## a-Hf0.52Ba0.27Al0.21O1.62
ML-r2SCAN results
remark: a learned potential made the glass
DC dielectric constant: 15

## Ce3Ni2 [C2/m], (13-1) surface
ML-r2SCAN results
vacuum work function: 2.8 eV

## Ca2FeIr3Si4 [P-4m2]
ML-r2SCAN results
ħω_p: 2.9 eV

## BaSiF6 (310) [C2/c]
ML-r2SCAN+rVV10 results
ionization energy: 9.2 eV